Machine-learning estimates for known or invented materials

According to ML-r²SCAN+U+rVV10 on a learned potential's paths, Ag interstitial migration in Cs₂AgCoCl₆ (Immm, No. 71) (ion charge: 1, path: the easiest) has an Em of 0.26 eV.
At the ML-HSE06 level, the (11-1) surface of Sr4SnTe5 (C2/m) (from the bulk band edges) shows a VBM depth below vacuum of 4.79 eV.
At the ML-r2SCAN level, ZrNbCo₄As₃ (P1̄, No. 2) shows a plasma energy ħω_p of 1.43 eV.
At the ML-HSE06 + SOC level, GaAs0.125P0.875/GaAs0.0625P0.9375 on GaP0.875Sb0.125(110) (remark: this method failed a lab check) shows a valence band offset Ev(GaAs₀.₁₂₅P₀.₈₇₅) − Ev(GaAs₀.₀₆₂₅P₀.₉₃₇₅) of 0.02 eV.